Estimated by a model fitted to DFT

tetragonal WSi2(110) grown on cubic AlP(111)A / ML-predicted r2SCAN+rVV10 (remark: this method failed a lab check: work of separation) / work of separation per unit area 1.77 J/m2
Pm-3m CsPbF3(100) on P-4m2 CdZnTe2(100) [zincblende (110)] / ML-predicted r2SCAN+rVV10 / work of separation per unit area 0.25 J/m2